Estimates, from a fitted model

For each compound: ML-estimated linear expansion coefficient [ppm/K]; ML-estimated heat of formation [eV/atom]; ML-estimated shear modulus μ [GPa]; ML-estimated thermal conductivity κ [W/(cm K)]; ML-estimated highest phonon frequency [cm⁻¹]
Ce0.03Nd0.97 is 12.9 -0.04 15.8 0.10 122
Al2Sn2O7 is 5.8 -2.57 106 0.067 893
CeCoAsO is 13.0 -1.95 52 0.040 450
orthorhombic Si3WN6 (Cmc2_1, no. 36) is 4.8 -0.90 96 0.14 1186
Mo0.88V0.12 is 5.9 -0.07 120 1.2 287
N0.94Fe0.06 is 24.0 0.42 5.00 0.023 2485
VHO2 is 13.0 -2.04 68 0.08 1872
Fe2N0.658C0.241Al0.021 is 17.6 -0.05 74 0.054 811
Sr3(NbO4)2 is 13.2 -3.19 38.2 0.020 878
cubic P0.9905W0.0095 (Im-3m, no. 229) is 9.7 0.03 24.3 0.28 483
SrSnIn2S6 is 12.5 -1.03 21.6 0.010 347
Ca3CO5 is 12.9 -2.91 37.8 0.035 1551